tetragonal Ce$_6$MnZrO$_{15}$ (space group P-4); ML-HSE06; estimated bandgap energy: 2.26 eV